Quick answer: Cr0.1V0.9N has a room-temperature ML-estimated C11 of 439 GPa.
The accepted ML-estimated stiffness coefficient C11 of CsPdF3 is 47 GPa.
LaGe3N5 (room temperature) — ML-estimated elastic constant C11: 383 GPa